Machine-learning estimates, not calculations

Formula & Space group & System & Theory & Remark & Result \\
\hline
zincite (ZnO) & - & carbon–vacancy complex (C_{i}–V_{O}) & surrogate DFT-HSE06 & - & binding energy (positive if they attract) (Fermi level at the valence band's top) -1.33 eV \\
HfO2 & Pca21 & zirconium–phosphorus complex (Zr_{Hf}–P_{O}) & ML-DFT-HSE06 & - & binding energy (positive if they attract) (Fermi level at the conduction band's bottom) -0.37 eV \\
c-In2O3 & - & hafnium–boron complex (Hf_{In}–B_{In}) & ML-DFT-HSE06 & shallow levels aren't counted & transition level above valence band (+2/+1) 0.41 eV \\
InGaZnO4 & P2/m & tin–boron complex (Sn_{Ga}–B_{In}), an ordered alloy & ML-estimated DFT-HSE06 & - & binding energy (positive if they attract) (B_In(+1) + Sn_Ga(+1) → B_In–Sn_Ga(+2)) -0.07 eV \\
diamond-cubic Ge & Fd-3m & potassium hopping between interstitial positions, q=+1 & ML-DFT-HSE06 & - & migration barrier 1.33 eV \\
2H-WSe2 & P63/mmc & nitrogen–hydrogen complex (N_{i}–H_{i}) & ML-DFT-HSE06 & - & binding energy (positive if they attract) (between neutral defects) 2.04 eV \\
BN & F-43m & iodine–beryllium complex (I_{N}–Be_{B}) & ML-estimated DFT-HSE06 & - & binding energy (positive if they attract) (between neutral defects) 6.4 eV \\
hexagonal La2O3 & P-3m1 & yttrium–scandium complex (Y_{La}–Sc_{La}) & ML-estimated DFT-HSE06 & shallow levels aren't counted & transition level above valence band (+1/0) 0.58 eV \\
zinc-blende BAs & F-43m & bromine hopping between interstitial positions, q=-1 & ML-estimated DFT-r2SCAN & - & migration barrier 1.55 eV \\
Al2O3 & C2/m & W migration by the interstitial mechanism, θ-phase, charge +6 & ML-predicted DFT-HSE06 & - & migration barrier 2.76 eV \\
diamond cubic Si & Fd-3m & complex of interstitial vanadium and interstitial manganese & ML-estimated DFT-HSE06 & - & binding energy (positive if they attract) (Mn_i(0) + vanadium_i(+1) → Mn_i–vanadium_i(+1)) 1.11 eV \\
tetragonal SrTiO3 & - & tungsten–sodium complex (W_{Sr}–Na_{Sr}) & ML-predicted DFT-HSE06 & shallow levels aren't counted & transition level above valence band (+3/+2) 1.89 eV \\